# Predictions of a model fitted to DFT for known or invented materials (not simulated directly)

[ML-hybrid DFT (HSE06)] BeAl2SiN4 [I-4]: predicted E_gap with SO coupling = 4.7 eV
[ML-r²SCAN+rVV10] cubic GaN(110) deposited on ThSiO4(100): shortest nearest-neighbor distance across the interface = 1.9 Å